Wherever a method is named below, the value is a machine-learned estimate of what it would give, not a calculation or measurement. Some random noise has been added.

The ML-predicted DFT (r2SCAN) prediction for the dopant segregation energy of the Zr₃In/Si(001) interface with the hafnium interstitial (remark: an idealized interface) is -2.90 eV.
Estimated relaxed film-substrate work of separation for Co(0001) bonded to Al-terminated V₂AlC(0001) with manganese at a coverage of 0.56 ML in between (remark: not checked against measurements) (ML-predicted DFT (r2SCAN)): 3.8 J/m2.
In ML-predicted hybrid DFT (HSE06), the association energy (neutral defects, energy released on pairing) associated with La<sub>Cd</sub>-Cr<sub>Cd</sub> in CdTe is 0.7 eV.
If you need the relaxed work of separation for the In(101)-on-Si₂N₂O(010) interface carrying 0.56 ML of hydrogen (remark: this method failed its lab check), ML-predicted r2SCAN+rVV10 gives about 0.3 J/m2.
Question: For a film of Pt(111) on Al₂SiO₅(001) with sulfur at a coverage of 0.29 ML at the interface (remark: this method failed a lab check: a work of adhesion's change between two substrates), what is the work of adhesion (energy per area to part the interface into relaxed surfaces, leaving the impurity where the energy is lower) in ML-predicted r2SCAN+rVV10? Answer: 0.8 J/m2.
Going by ML-predicted hybrid DFT (HSE06), the total binding energy (neutral cluster relative to all its separate neutral parts, positive if bound) for a vacant site bordered by three S in substitutional positions in diamond-cubic Ge (Fd-3m) should be 6.46 eV.
ML-predicted hybrid DFT (HSE06) association energy (energy released on pairing) for neutral defects for the complex formed by a Ru-on-Hf substitution and an Au interstitial defect (Ru_Hf–Au_i) in hafnon (hafnium orthosilicate): 2.2 eV.
Our ML-predicted hybrid DFT (HSE06) estimate of the binding energy (positive if they attract) (between neutral defects) for a Na–Pd defect pair (Na_{i}–Pd_{i}) in elemental silicon is about 1.25 eV.
